# Estimates from a network trained on simulations for known or invented materials

Q: What does ML-HSE06 give for the point defect Ag_As in LaAs₂ [#14] (remark: further charges may be stable)?
A: The (0/−1) level's depth below the conduction band minimum is 0.19 eV.

Task: estimate the ML-r²SCAN with HSE06 band edges result for the point defect Ti_Zn in Zn₄P₆ON₁₂ [#217] (remark: further charges may be stable).
Answer: (0/−1) level's depth below the conduction band minimum 0.43 eV

Q: What does ML-HSE06 give for C on As's site in Ba2CaAl2As4 [C2/m] (remark: further charges may be stable)?
A: The (0/−1) level's depth below the conduction band minimum is 0.80 eV.

Task: estimate the ML-HSE06 result for the point defect V_N in Be₂GeSiN₄ [#82] (remark: further charges may be stable).
Answer: (0/−1) level's depth below the conduction band minimum 0.61 eV

Task: estimate the ML-DD-RSH-CAM result for the point defect Snᵢ in Rb₂InAlSn₄ [#4] (remark: further charges may be stable).
Answer: (0/−1) level's depth below the conduction band minimum 0.18 eV

Q: What does ML-r²SCAN with HSE06 band edges give for the point defect N_O in MgZnO₂ [#166] (remark: further charges may be stable)?
A: The (0/−1) level's depth below the conduction band minimum is 2.65 eV.

Task: estimate the ML-r²SCAN+rVV10 with HSE06 band edges result for Fe on Nb's site in Rb2AgNbS4 [Fddd] (remark: further charges may be stable).
Answer: (0/−1) level's depth below the conduction band minimum 1.83 eV

Q: What does ML-HSE06 give for the point defect Ti_Al in andalusite (Al₂SiO₅) (remark: further charges may be stable)?
A: The (0/−1) level's depth below the conduction band minimum is 0.86 eV.